Machine-learning estimates, not calculations

Q: What does surrogate HSE06 give for one Ge atom in place of a host In atom as a nearest neighbour of a single Ba atom replacing In in bixbyite In2O3 [Ia-3]?
A: The binding energy (Fermi level at the conduction band's bottom) is 0.74 eV.

Task: estimate the ML-predicted HSE06 result for a carbon interstitial paired with a potassium interstitial in monoclinic HfO2.
Answer: equilibrium binding energy at the conduction band's bottom 1.27 eV

Task: estimate the ML-predicted HSE06 result for Be occupying one Si site with the Ag-on-Si substitution as its nearest neighbour in diamond cubic Si [Fd-3m].
Answer: charge-neutral pair binding energy 1.96 eV

Task: estimate the ML-predicted HSE06 result for a C_i interstitial beside Ti replacing a C atom in 4H-SiC [P63mc] (remark: shallow levels aren't counted).
Answer: CBM-referenced depth of ε(+4/+3) 2.74 eV

Q: What does surrogate HSE06 give for a complex of sodium at a magnesium site and a chromium atom at an interstitial site in MgO [Fm-3m] (remark: shallow levels aren't counted)?
A: The transition level below conduction band (0/-1) is 1.01 eV.

Q: What does ML-HSE06 give for a complex of an extra Co atom between lattice sites and the Sr_Zr substitutional defect at nearest-neighbour separation in monoclinic ZrO2 [P21/c] (remark: shallow levels aren't counted)?
A: The energy of the -2/-3 transition below the conduction band bottom is 0.08 eV.

Q: What does ML-HSE06 give for the Ge_Zr substitutional defect next to Ga on the Hf sublattice in HfZrO4 [Pc] (an ordered alloy) (remark: shallow levels aren't counted)?
A: The E_C − ε(-3/-5) is 0.03 eV.

Task: estimate the ML-predicted HSE06 result for the nearest-neighbour configuration of Na on the Si sublattice and Mg substituting for Si in α-quartz SiO2 (remark: shallow levels aren't counted).
Answer: transition level for -2/-3 relative to the VBM 4.69 eV